Estimates for ideal, clean interfaces

| formula | functional | remark | work of separation [J/m²] |
|---|---|---|---|
| monoclinic Ga4GeO8(001) on cubic SrZrO3(100) | surrogate r²SCAN+rVV10 | - | 1.73 |
| orthorhombic Ni2Ge(001) on hexagonal Li3As(0001) | surrogate r²SCAN+rVV10 | this method failed a lab check: work of separation | 1.92 |
| 1T'-MoTe2(001) on cubic Nb3Pt(111) | surrogate r²SCAN+rVV10 | - | 2.43 |
| orthorhombic Ag2O3(010) on tetragonal SnO(001) | surrogate r²SCAN+rVV10 | - | 3.76 |